Output of a DFT surrogate for known or invented materials:

Sc3Cr2AlGa3 [P-62m, hexagonal] | ML-DFT-r2SCAN | bulk elastic modulus: 88 GPa
LaNbSe4 [P2, monoclinic] | ML-r²SCAN+rVV10 | bulk elastic modulus: 49 GPa
Ni2GaSi [P4/mmm, tetragonal] | ML-DFT-r2SCAN | bulk elastic modulus: 185 GPa
FeHf3Se6 [R-3] | ML-DFT-r2SCAN | bulk elastic modulus: 57 GPa